Estimated by a model fitted to DFT

{"formula": "CsCl-type NdZn(110)/trigonal TiTe2(0001) interface", "xc": "ML-r2SCAN+rVV10", "work of separation [J/m²]": 1.42}
{"formula": "P4/nmm NaMgAs(101) on Pm-3m RbGeI3(110)", "xc": "ML-r2SCAN+rVV10", "work of separation [J/m²]": 0.25}
{"formula": "C2/m Ta2Te3(20-1) on Fm-3m Pd(111)", "xc": "ML-r2SCAN+rVV10", "work of separation [J/m²]": 1.56}
{"formula": "fcc Pd(111)/cubic Y2Ti2O7(110) interface", "xc": "ML-r2SCAN+rVV10", "remark": "this method failed a lab check: work of separation", "work of separation [J/m²]": 0.98}
{"formula": "Pnma Ni2Si(001) on P212121 ZnO2H2(001)", "xc": "ML-r2SCAN+rVV10", "remark": "this method failed a lab check: work of separation", "work of separation [J/m²]": 1.51}
{"formula": "cubic Si(110)/orthorhombic LiC(011) interface", "xc": "ML-r2SCAN+rVV10", "work of separation [J/m²]": 0.93}
{"formula": "Pm-3m TiRu(100) on Pnma BeAl2O4(010)", "xc": "ML-r2SCAN+rVV10", "remark": "this method failed a lab check: work of separation", "work of separation [J/m²]": 1.87}
{"formula": "Pm-3m NiAl(110) on I-42m Cu2HgSiTe4(110)", "xc": "ML-r2SCAN+rVV10", "remark": "this method failed a lab check: work of separation", "work of separation [J/m²]": 1.04}
{"formula": "P21/m ZrSe3(001) on Fm-3m MnS(100)", "xc": "ML-r2SCAN+rVV10", "work of separation [J/m²]": 0.44}
{"formula": "4H SiC(0001)A on R-3m Ba3Nb2O8(0001)", "xc": "ML-r2SCAN+rVV10", "work of separation [J/m²]": 2.18}
{"formula": "P63/mcm Zr5Al3C(10-10) on Fm-3m CsF(100)", "xc": "ML-r2SCAN+rVV10", "remark": "this method failed a lab check: work of separation", "work of separation [J/m²]": 0.66}
{"formula": "rock-salt PaAs(100)/cubic TiPtGe(100) interface", "xc": "ML-r2SCAN+rVV10", "remark": "this method failed a lab check: work of separation", "work of separation [J/m²]": 3.01}
{"formula": "hexagonal CuS(0001)/trigonal BaMg2P2(0001) interface", "xc": "ML-r2SCAN+rVV10", "remark": "this method failed a lab check: work of separation", "work of separation [J/m²]": 1.21}
{"formula": "Pm-3m PrHg(110) on Pm-3m CoGa(110)", "xc": "ML-r2SCAN+rVV10", "work of separation [J/m²]": 2.57}
{"formula": "rhombohedral B13C2(01-15)/trigonal Ta2C(0001) interface", "xc": "ML-r2SCAN+rVV10", "work of separation [J/m²]": 4.69}
{"formula": "cubic Ge(110)/tetragonal MnF2(100) interface", "xc": "ML-r2SCAN+rVV10", "work of separation [J/m²]": 0.74}
{"formula": "tetragonal Sn(101)/trigonal Nd2O2S(0001) interface", "xc": "ML-r2SCAN+rVV10", "remark": "this method failed a lab check: work of separation", "work of separation [J/m²]": 0.61}
{"formula": "Fd-3m ZnGa2O4(100) on I-42m Cu2HgSiTe4(001)", "xc": "ML-r2SCAN+rVV10", "work of separation [J/m²]": 0.98}
{"formula": "rhombohedral B13C2(01-12)/tetragonal TiAl3(112) interface", "xc": "ML-r2SCAN+rVV10", "work of separation [J/m²]": 4.32}
{"formula": "ZrSi2-type HfGe2(010)/c-BN(111)B interface", "xc": "ML-r2SCAN+rVV10", "remark": "this method failed a lab check: work of separation", "work of separation [J/m²]": 2.6}
{"formula": "cubic La(111)/orthorhombic MoP2(010) interface", "xc": "ML-r2SCAN+rVV10", "work of separation [J/m²]": 2.89}
{"formula": "I4/mcm Ni2B(101) on Im-3m Ta(100)", "xc": "ML-r2SCAN+rVV10", "work of separation [J/m²]": 5.33}
{"formula": "tetragonal MnF2(100)/cubic PbTe(100) interface", "xc": "ML-r2SCAN+rVV10", "work of separation [J/m²]": 0.31}
{"formula": "orthorhombic RuB2(001)/TiSi2(010) [Fddd] interface", "xc": "ML-r2SCAN+rVV10", "work of separation [J/m²]": 3.77}